formula; space group; theory; interband ε2 (3 eV)
In3Au3Al8; C2/m; ML-r2SCAN; 12.7
Y2Ge; I4/mcm, tetragonal; ML-r2SCAN; 11.7